Machine-learning estimates, not calculations

When a nitrogen atom occupying a carbon site paired with a fluorine interstitial in β-SiC is calculated with ML-predicted HSE06, the charge-conserving binding energy for N_C(+1) + F_i(-1) → N_C–F_i(0) is 0.84 eV.

When the As_Si-Fe_i pair in quartz (SiO2) (P3221) is calculated with ML-HSE06, the binding energy of the +2 complex is -1.18 eV.

When the Ni interstitial immediately neighbouring the Ge-on-Si substitution in Si-I is calculated with ML-predicted HSE06, the binding energy evaluated at the conduction band's bottom is -0.07 eV.

We ran ML-predicted HSE06 on Sn in place of one Ge atom beside Au substituting for Ge in zinc-blende SiGe (an ordered alloy) and found that its stabilization energy of the pair in Au_Ge(+1) + Sn_Ge(0) → Au_Ge–Sn_Ge(+1) is 0.13 eV.

When the F_S-Nb_W complex in 2H-WS2 (P63/mmc) is calculated with ML-estimated HSE06, the binding energy for F_S(+1) + Nb_W(-1) → F_S–Nb_W(0) is 0.92 eV.

We ran ML-HSE06 on a complex of Cl on the O site and a Ga_Ti substitution in antiferrodistortive SrTiO3 and found that its Fermi-level-dependent binding energy at mid-gap is 0.3 eV.

When S on the Sb sublattice in the first coordination shell of substitutional C on the Ga site in zinc-blende GaSb is calculated with surrogate HSE06, the charge-conserving binding energy for C_Ga(+1) + S_Sb(+1) → C_Ga–S_Sb(+2) is -0.14 eV.

When a nearest-neighbor pair of yttrium in place of one gallium atom and cadmium replacing a gallium atom in wurtzite GaN (P63mc) is calculated with ML-estimated HSE06, the binding energy for E_F pinned at the valence band's top is 0.05 eV.

We ran surrogate HSE06 on Ba on Hf's site next to interstitial vanadium (V, which isn't a vacancy) in monoclinic HfO2 (P21/c) and found that its binding energy Eb (neutral defects, positive = bound) is 5.55 eV.

When a nearest-neighbor pair of a N interstitial and an Al vacancy in wurtzite AlN (P63mc) is calculated with ML-predicted HSE06, the fixed-charge binding energy for v_Al(-2) + N_i(-1) → v_Al–N_i(-3) is 1.26 eV.

When Sn on Ga's site next to interstitial F in β-Ga2O3 is calculated with surrogate HSE06, the binding energy associated with Sn_Ga(+1) + F_i(-1) → Sn_Ga–F_i(0) is 0.63 eV.

When the As-on-Si substitution directly beside the Ag-on-Si substitution in β-Si3N4 is calculated with estimated HSE06, the binding energy in the neutral charge state is 4.01 eV.

We ran surrogate HSE06 on manganese replacing a gallium atom paired with nitrogen on the arsenic site in zinc-blende GaAs and found that its pair binding energy (Mn_Ga(-1) + N_As(0) → Mn_Ga–N_As(-1)) is 0.37 eV.

We ran ML-predicted HSE06 on the V_N defect adjacent to substitutional Li on the Si site in orthorhombic Si2N2O and found that its defect-pair binding energy for Li_Si(-1) + v_N(+1) → Li_Si–v_N(0) is 3.64 eV.

We ran ML-predicted HSE06 on Na replacing a B atom next to Y substituting for B in h-BN (P63/mmc) and found that its binding energy (positive if they attract) (Na_B(0) + Y_B(+1) + h⁺ → Na_B–Y_B(+2)) is 2.51 eV.

When the Mo_In-Sr_In pair in cubic In2O3 is calculated with surrogate HSE06, the binding energy of the pair in charge state +1 is 0.95 eV.

When the Li interstitial paired with the P-on-O substitution at nearest-neighbour distance in crystalline InGaZnO4, with Ga and Zn ordered in rows is calculated with surrogate HSE06, the binding energy (positive if they attract) (P_O(-1) + Li_i(+1) → P_O–Li_i(0)) is 0.63 eV.

We ran surrogate HSE06 on substitutional Mg on the C sublattice paired with a Mn atom at an interstitial site in cubic diamond (C) and found that its binding energy (positive if they attract) (Mg_C(0) + Mn_i(+2) → Mg_C–Mn_i(+2)) is 4.09 eV.

We ran surrogate HSE06 on In on the Al sublattice next to substitutional C on the La site in rhombohedral perovskite LaAlO3 and found that its Fermi-level-dependent binding energy at the valence band's top is 0.19 eV.

When a nearest-neighbor pair of a missing O atom and a Cu atom occupying an Al site in α-Al2O3 (R-3c) is calculated with ML-estimated HSE06, the pair binding energy (Cu_Al(0) + v_O(+2) → Cu_Al–v_O(+2)) is 1.16 eV.

We ran surrogate HSE06 on Si on Zn's site next to interstitial F in wurtzite ZnO and found that its binding energy (attraction positive) for Si_Zn(+2) + F_i(-1) → Si_Zn–F_i(+1) is 1.07 eV.

We ran surrogate HSE06 on the C_Te-Na_Cd pair in zinc-blende CdTe and found that its stabilization energy of the pair in C_Te(0) + Na_Cd(-1) → C_Te–Na_Cd(-1) is 0.57 eV.

We ran ML-estimated HSE06 on Ti on Hf's site next to W on Si's site in hafnon, HfSiO4 and found that its pair binding energy (Ti_Hf(-1) + W_Si(0) → Ti_Hf–W_Si(-1)) is 0.41 eV.

We ran surrogate HSE06 on the Ba_Zr-Si_Zr complex in Hf0.5Zr0.5O2 in hafnia's polar orthorhombic form, with Hf and Zr in alternate (001) planes and found that its charge-neutral pair binding energy is 1.71 eV.